Au5Ni (space group C2/m, no. 12), neutral Au monovacancy (VAu), Au-rich limit
functional: ML-r²SCAN
formation energy: 0.44 eV

Al8CoSc2 (space group P4/mmm, no. 123), (112) slab
functional: ML-r²SCAN
surface energy: 1.53 J/m2

RuRh5Ga6 (space group P212121)
functional: ML-r²SCAN
estimated band gap: 0.00 eV

(P,V)O_x-inserted amorphous SiO2/HfO2 (inserted cations: 50% P, 50% V)
functional: ML-r²SCAN
remark: a learned potential made the glass; this method failed a lab check; the HfO2 is largely crystalline
threshold shift: -0.387 V

In5Ni5Rh12C10S8 (space group Cm)
functional: ML-r²SCAN
bulk modulus: 122 GPa

Sr2PdGeIn4 (space group Amm2)
functional: ML-r²SCAN
plasma frequency: 3.73 eV

Ba3SmScTe6 (space group R-3c)
functional: ML-r2SCAN+rVV10
formation energy: -1.89 eV/atom

CoGaLiF6 (space group P312, no. 149)
functional: ML-r²SCAN
estimated band gap: 1.97 eV

amorphous Si48B43W9
functional: ML-r²SCAN
remark: a learned potential made the glass; the modulus is about 15% above a fully relaxed glass's
Young's modulus: 136 GPa

Zr5Ge2Si (space group I4/mcm, no. 140), (101) slab
functional: ML-r²SCAN
surface energy: 1.87 J/m2

SrHgO2 (space group R-3m), at 300 K
functional: ML-r²SCAN
isotopically pure lattice thermal conductivity: 11.9 W/(m K)

amorphous Si46Y28Al26 oxide
functional: an ML model of a learned potential
density: 3.27 g/cm³

In5Zn15Mg4Ba48 (space group Immm, no. 71)
functional: ML-r²SCAN
plasma frequency: 1.08 eV

Co3AcBaO7 (space group Cmm2, no. 35)
functional: ML-r²SCAN
mean lattice thermal conductivity with one isotope of each element at 300 K by the Boltzmann equation in r2SCAN: 1.88 W/(m K)

Sc2Re2B6W4C5 (space group P4/mmm, no. 123), (110) slab
functional: ML-r²SCAN
surface energy: 2.49 J/m2

CoZn4CuO6 (space group P63/mmc, no. 194)
functional: ML-r2SCAN+U
formation energy: -1.42 eV/atom